Estimates for ideal, clean interfaces

Compound & Method & Remark & Work of separation [J/m²] \\
\hline
antifluorite Na₂O(111) on a β-Lu₂Si₂O₇(110) substrate & ML-predicted r²SCAN+rVV10 & - & 1.04 \\
CsCl-type ThTe(111) on a fcc Al(100) substrate & ML-predicted r²SCAN+rVV10 & - & 1.97 \\
C2/m Ni3Sn4(20-1) on Fm-3m Pt(100) & ML-predicted r²SCAN+rVV10 & - & 3.6 \\
orthorhombic PtSi(100) on a fcc Ac(100) substrate & ML-predicted r²SCAN+rVV10 & - & 2.76 \\
tetragonal VNi₃(101) on a monoclinic Sr₂Ru₃O₁₀(101̄) substrate & ML-predicted r²SCAN+rVV10 & - & 5.31 \\
body-centered tetragonal In(001) on a trigonal Te(101̄0) substrate & ML-predicted r²SCAN+rVV10 & this method failed a lab check: work of separation & 0.58 \\
P4/mmm BaNb4O6(001) on C2/m TiO(20-1) & ML-predicted r²SCAN+rVV10 & - & 2.65 \\
cubic Fe₄N(100) on a C15 NdPt₂(110) substrate & ML-predicted r²SCAN+rVV10 & - & 3.57 \\
C15 YPt₂(110) on a zinc-blende ZnTe(110) substrate & ML-predicted r²SCAN+rVV10 & this method failed a lab check: work of separation & 1.25 \\
P21 HfZrO4(001) [ferroelectric hafnia (100)] on R-3 MgPdF6(01-12) & ML-predicted r²SCAN+rVV10 & - & 1.47 \\
Fm-3m Co2MnSn(100) on P-3m1 TiS2(0001) & ML-predicted r²SCAN+rVV10 & this method failed a lab check: work of separation & 2.1 \\
orthorhombic Ru₂Si(001) on a tetragonal Ga₂AsP(001) [zincblende (100)] substrate & ML-predicted r²SCAN+rVV10 & this method failed a lab check: work of separation & 2.25 \\
trigonal Ta₂C(0001) on a tetragonal BiOI(001) substrate & ML-predicted r²SCAN+rVV10 & this method failed a lab check: work of separation & 0.85 \\
bcc K(110) on a monoclinic Sr₂B₂O₅(101) substrate & ML-predicted r²SCAN+rVV10 & this method failed a lab check: work of separation & 0.54 \\
Fm-3m NbN(100) on P63/mmc La(0001) & ML-predicted r²SCAN+rVV10 & - & 2.35 \\
cubic SrS(100) on a trigonal BeF₂(011̄1) substrate & ML-predicted r²SCAN+rVV10 & - & 0.86 \\
hexagonal AlB₂(101̄2) on a hexagonal Zr₅Al₃C(101̄0) substrate & ML-predicted r²SCAN+rVV10 & - & 3.33 \\
fluorite-type NiSi₂(111) on a hexagonal Na₃P(0001) substrate & ML-predicted r²SCAN+rVV10 & this method failed a lab check: work of separation & 0.84 \\
C15 HfMo₂(110) on a cubic ScB₁₂(100) substrate & ML-predicted r²SCAN+rVV10 & - & 5.36 \\
fcc Ni(111) on a tetragonal Ba₂ZnN₂(001) substrate & ML-predicted r²SCAN+rVV10 & this method failed a lab check: work of separation & 1.07 \\
orthorhombic PtSi(101) on a scheelite-type CaZnF₄(001) substrate & ML-predicted r²SCAN+rVV10 & this method failed a lab check: work of separation & 0.66 \\
orthorhombic BaPd(111) on a cubic TaN(100) substrate & ML-predicted r²SCAN+rVV10 & - & 1.26 \\
CsCl-type TbZn(110) on a hexagonal Na₃As(0001) substrate & ML-predicted r²SCAN+rVV10 & this method failed a lab check: work of separation & 0.84 \\
hexagonal Mg(0001) on a cubic YH₂(111) substrate & ML-predicted r²SCAN+rVV10 & - & 1.13 \\